Machine-learning estimates, not calculations

## wurtzite GaN (P63mc), As_N-I_N complex
ML-estimated HSE06 results
binding energy for As_N(0) + I_N(0) → As_N–I_N(0): 0.18 eV

## wurtzite ZnO, empty Zn lattice site and C on the O sublattice side by side
surrogate HSE06 results
stabilization energy of the pair in C_O(0) + v_Zn(-2) → C_O–v_Zn(-2): 0.4 eV

## α-Al2O3, Mo substituting for Al paired with interstitial Cu
ML-HSE06 results
reaction energy gain for Mo_Al(+2) + Cu_i(+2) → Mo_Al–Cu_i(+4): -1.22 eV

## zinc-blende ZnSe (F-43m), one Re atom in place of a host Zn atom as a nearest neighbour of B on the Zn sublattice
ML-predicted HSE06 results
remark: shallow levels aren't counted
energy of the +2/+1 transition above the valence band top: 1.33 eV

## beta-Si3N4, complex of a V_N vacancy and an O interstitial
surrogate HSE06 results
binding energy associated with v_N(+1) + O_i(-2) → v_N–O_i(-1): 4.12 eV

## zinc-blende BN, nearest-neighbor pair of tungsten at a boron site and an I_N substitution
ML-estimated HSE06 results
binding energy with the Fermi level at the valence band's top: -2.83 eV

## monoclinic HfO2 (P21/c), As_O-Co_i pair
ML-estimated HSE06 results
remark: shallow levels aren't counted
ε(+5/+4) measured down from the conduction band edge: 4.17 eV

## 2H-WS2, single Ca atom replacing W adjacent to Ti occupying one W site
surrogate HSE06 results
binding energy of the pair in charge state 0: 0.86 eV

## orthorhombic Si2N2O, As on O's site next to Cd on Si's site
surrogate HSE06 results
remark: shallow levels aren't counted
CBM-referenced depth of ε(+2/+1): 5.52 eV

## YF3 (Pnma), Br substituting F and migrating via a F vacancy, q = +3, orthorhombic
estimated HSE06 results
energy barrier for diffusion (excluding formation): 1.67 eV

## zinc-blende SiGe (F-43m), S on Ge's site next to a vacancy of Si, an ordered alloy
ML-predicted HSE06 results
remark: shallow levels aren't counted
transition level below conduction band (+1/0): 0.91 eV

## Sc2O3 (Ia-3), 0 state of Se_O + V_O complex, bixbyite
estimated r2SCAN results
energy barrier for diffusion (excluding formation): 3.76 eV

## ZnS (F-43m), interstitial Br atom in charge state -1, zinc-blende
ML-predicted r2SCAN results
migration energy: 0.95 eV

## monoclinic ZrO2, W on Zr's site next to interstitial Ni
estimated HSE06 results
remark: shallow levels aren't counted
transition level below conduction band (0/-1): 0.59 eV

## silicon, one Pt atom in place of a host Si atom in the first coordination shell of an extra Ni atom between lattice sites
ML-predicted HSE06 results
fixed-charge binding energy (q = +1): 0.39 eV

## 4H-SiC, substitutional Pt on the Si sublattice next to interstitial Ni
ML-estimated HSE06 results
binding energy evaluated at mid-gap: 1.1 eV

## Hf0.5Zr0.5O2 in hafnia's polar orthorhombic form, with Hf and Zr in alternate (001) planes, complex of aluminum substituting for hafnium and a lithium interstitial
surrogate HSE06 results
remark: shallow levels aren't counted
transition level above valence band (0/-1): 5.51 eV

## rutile GeO2, nearest-neighbor pair of zirconium replacing a germanium atom and substitutional lithium on the germanium sublattice
surrogate HSE06 results
binding energy of the complex formed via Li_Ge(+1) + Zr_Ge(0) → Li_Ge–Zr_Ge(+1): 0.46 eV

## diamond-cubic Ge (Fd-3m), P replacing a Ge atom paired with a W_Ge substitution
ML-estimated HSE06 results
binding energy of the pair in charge state 0: 0.48 eV

## 3C-GaP, V_P defect adjacent to Li at an interstitial site
estimated HSE06 results
neutral binding energy: 2.12 eV

## α-quartz SiO2, single As atom replacing Si immediately neighbouring Cu at an interstitial site
ML-predicted HSE06 results
remark: shallow levels aren't counted
+3/+2 charge-state transition energy above the VBM: 0.39 eV

## C (Fd-3m), Ba migration by the interstitial mechanism, diamond-cubic, charge +2
ML-predicted r2SCAN results
kinetic barrier to long-range diffusion: 2.97 eV

## In2O3, diffusing C interstitials [-2], bixbyite
ML-predicted r2SCAN results
rate-limiting migration barrier: 2.09 eV

## bulk 2H-MoS2, O_S substitutional defect directly beside substitutional Si on the Mo site
ML-HSE06 results
complex binding energy with E_F at the conduction band's bottom: 0.22 eV

## rutile SnO2 (P42/mnm), Se_O-Si_Sn complex
ML-estimated HSE06 results
binding energy (positive if they attract) (Se_O(0) + Si_Sn(0) → Se_O–Si_Sn(0)): 0.48 eV

## hexagonal La2O3 (P-3m1), complex of the Be_La substitutional defect and substitutional Fe on the La site at nearest-neighbour separation
surrogate HSE06 results
complex binding energy for total charge +2: 0.65 eV

## CdTe, mobile interstitial Be [0], zinc-blende
surrogate HSE06 results
activation energy for migration: 0.68 eV

## wurtzite BeO (P63mc), Zr on Be's site next to a vacancy of O
ML-predicted HSE06 results
remark: shallow levels aren't counted
transition level above valence band (0/-1): 6.93 eV

## zinc-blende GaAs (F-43m), F on As's site next to interstitial Ni
ML-HSE06 results
equilibrium binding energy at the valence band's top: 0.18 eV

## hafnon, HfSiO4, C on Si's site next to La on Si's site
ML-estimated HSE06 results
binding energy (positive if they attract) (C_Si(0) + La_Si(+1) → C_Si–La_Si(+1)): 1.57 eV

## zinc-blende BAs, Sn_B-V_As complex
ML-estimated HSE06 results
charge-conserving binding energy for Sn_B(+1) + v_As(+1) → Sn_B–v_As(+2): 1.55 eV

## Cu2O (Pn-3m), interstitially diffusing Ge [+4], cuprite
surrogate r2SCAN results
energy barrier for diffusion (excluding formation): 1.02 eV